Machine-learning estimates, not calculations

Formula & Functional & Remark & Result \\
\hline
PtAl(110) covered by tetragonal molybdenum dioxide (100) & estimated r2SCAN+rVV10 & - & work of separation per unit area 1.9 J/m^2 \\
gallium antimonide (110) covered by YAg(110) & estimated r2SCAN+rVV10 & this method failed a lab check: work of separation & work of separation per unit area 1.9 J/m^2 \\
Fm-3m ZrC(100) on P-43m Cu3TaTe4(100) & estimated r2SCAN+rVV10 & this method failed a lab check: work of separation & work of separation per unit area 0.9 J/m^2 \\
scandium(0001) coating on nickel germanide (210) & estimated r2SCAN+rVV10 & this method has passed no lab check, and failed one on pairs that react & interface separation energy 3.2 J/m^2 \\
RbNdSe$_2$(10$\bar{1}$4) covered by SnF$_3$(110) & estimated r2SCAN+rVV10 & - & work of separation per unit area 0.6 J/m^2 \\
neodymium monoselenide (100) covered by V$_3$S(110) & estimated r2SCAN+rVV10 & - & work of separation per unit area 1.8 J/m^2 \\
beryllium(0001) coating on YLF(112) & estimated r2SCAN+rVV10 & this method failed a lab check: a work of adhesion's change between two substrates & interface separation energy 0.6 J/m^2 \\
P4/mbm Nb3B2(110) on Pnma BiF3(010) & estimated r2SCAN+rVV10 & this method failed a lab check: work of separation & work of separation per unit area 2 J/m^2 \\
indium phosphide (100) covered by silver(100) & estimated r2SCAN+rVV10 & this method failed a lab check: work of separation & work of separation per unit area 1.8 J/m^2 \\
Ni$_2$In$_3$(10$\bar{1}$0) covered by titanium trialuminide (001) & estimated r2SCAN+rVV10 & - & work of separation per unit area 3 J/m^2 \\
lithium(100) covered by Ti$_2$GaC(0001) & estimated r2SCAN+rVV10 & - & work of separation per unit area 1.9 J/m^2 \\
Cmcm CrB(010) on I4/mmm Pt2Si(101) & estimated r2SCAN+rVV10 & - & work of separation per unit area 3.7 J/m^2 \\